Surrogate-model predictions

According to estimated HSE06 hybrid DFT, the vacancy-Ti pair (V_O–Ti_Sc) in C-type Sc₂O₃ has a complex binding energy (energy released on pairing) for Ti_Sc⁺¹ + V_O⁺² -> (Ti_Sc-V_O)⁺³ of -0.25 eV.
At the estimated HSE06 hybrid DFT level, the Sr-Ga pair (Sr_B–Ga_B) in BN (No. 216) shows a complex binding energy (energy released on pairing) for Ga_B⁰ + Sr_B⁺¹ -> (Ga_B-Sr_B)⁺¹ of 0.46 eV.
At the ML-HSE06 hybrid DFT level, the Co-Ca pair (Coᵢ–Ca_Ti) in anatase (TiO₂) (remark: shallow levels aren't counted) shows an ε(0/-1) − Ev of 2.98 eV.
According to estimated r2SCAN meta-GGA, Moᵢ migration in bixbyite In₂O₃ (No. 206) (q = +3) has a migration barrier of 1.77 eV.
At the ML-estimated HSE06 hybrid DFT level, the Na-Li pair (Na_Ga–Li_Ga) in GaN shows a complex binding energy (energy released on pairing) for Li_Ga⁻¹ + Na_Ga⁻² -> (Li_Ga-Na_Ga)⁻³ of -0.29 eV.
At the ML-predicted HSE06 hybrid DFT level, the N-Ga pair (Nᵢ–Ga_Mg) in MgO shows a complex binding energy (energy released on pairing) for Ga_Mg⁺¹ + Nᵢ⁺² -> (Ga_Mg-Nᵢ)⁺³ of -0.65 eV.
At the ML-predicted HSE06 hybrid DFT level, the F-Cu pair (Fᵢ–Cu_Ti) in tetragonal TiSrO₃ shows a complex binding energy (energy released on pairing) for Cu_Ti⁰ + Fᵢ⁰ -> (Cu_Ti-Fᵢ)⁰ of 0.9 eV.
According to ML-predicted HSE06 hybrid DFT, the vacancy-C pair (V_O–C_Y) in cubic Y₂O₃ has a complex binding energy (energy released on pairing) for C_Y⁻² + V_O⁰ -> (C_Y-V_O)⁻² of 2.2 eV.
According to surrogate HSE06 hybrid DFT, B on Zr's site next to a vacancy of Zr in monoclinic ZrO2 (P21/c) has a complex binding energy (energy released on pairing) for B_Zr⁻¹ + V_Zr⁰ -> (B_Zr-V_Zr)⁻¹ of 0.97 eV.
At the estimated HSE06 hybrid DFT level, the Li-Li pair (Liᵢ–Liᵢ) in Si shows a complex binding energy (energy released on pairing) for Liᵢ⁺¹ + Liᵢ⁺¹ + 2 e⁻ -> (Liᵢ-Liᵢ)⁰ of -0.03 eV.
At the ML-predicted HSE06 hybrid DFT level, the Y-Sb pair (Y_Si–Sb_Si) in β-Si₃N₄ (No. 176) shows a complex binding energy (energy released on pairing) for Sb_Si⁻¹ + Y_Si⁻¹ -> (Sb_Si-Y_Si)⁻² of -0.21 eV.
At the ML-HSE06 hybrid DFT level, Fe on La's site next to P on O's site in rhombohedral LaAlO3 (R-3c) (remark: shallow levels aren't counted) shows an ε(+5/+3) − Ev of 1.33 eV.
According to ML-estimated HSE06 hybrid DFT, Cu on Si's site next to Ga on Si's site in α-quartz SiO2 (P3221) (remark: shallow levels aren't counted) has an ε(-3/-4) − Ev of 5.78 eV.
According to estimated HSE06 hybrid DFT, Teᵢ migration in rutile SnO₂ (No. 136) (q = +2) has a migration barrier of 1.08 eV.
According to ML-HSE06 hybrid DFT, In on Ga's site next to interstitial Ni in beta-Ga2O3 (C2/m) has a complex binding energy (energy released on pairing) for neutral defects of 0.13 eV.
At the ML-HSE06 hybrid DFT level, the Mn-Y pair (Mnᵢ–Y_Hf) in monoclinic HfO₂ (remark: shallow levels aren't counted) shows an ε(+3/+2) − Ev of 1.69 eV.
According to surrogate HSE06 hybrid DFT, the W-Mg pair (W_Zn–Mg_Zn) in ZnGaInO₄ (No. 10) (chemically ordered alloy) (remark: shallow levels aren't counted) has an ε(+2/+1) − Ev of 2.7 eV.
At the surrogate HSE06 hybrid DFT level, the Sr-O pair (Sr_C–O_C) in 4H-SiC shows a complex binding energy (energy released on pairing) for O_C⁺² + Sr_C⁺¹ -> (O_C-Sr_C)⁺³ of 0.75 eV.
According to estimated HSE06 hybrid DFT, the Zn-Al pair (Zn_Ge–Al_Ge) in Ge has a complex binding energy (energy released on pairing) for Al_Ge⁻¹ + Zn_Ge⁻² + 2 h⁺ -> (Al_Ge-Zn_Ge)⁻¹ of -0.13 eV.
At the ML-predicted HSE06 hybrid DFT level, H migration by the interstitial mechanism in GeO2 (P3121) (α-quartz, charge -1) shows a migration barrier of 0.64 eV.
According to ML-r2SCAN meta-GGA, Crᵢ migration in ZnTe (q = +3) has a migration barrier of 0.93 eV.
At the ML-estimated r2SCAN meta-GGA level, Nᵢ migration in GaSb (q = +1) shows a migration barrier of 0.8 eV.
At the estimated HSE06 hybrid DFT level, the W-Ge pair (W_Hf–Ge_Hf) in ZrHfO₄ (No. 7) (chemically ordered alloy) shows a complex binding energy (energy released on pairing) for Ge_Hf⁺¹ + W_Hf⁺² -> (Ge_Hf-W_Hf)⁺³ of 0.14 eV.
According to ML-predicted HSE06 hybrid DFT, the Zn-Sn pair (Zn_Al–Sn_Al) in alpha-Al₂O₃ (remark: shallow levels aren't counted) has an Ec − ε(0/-2) of 1.82 eV.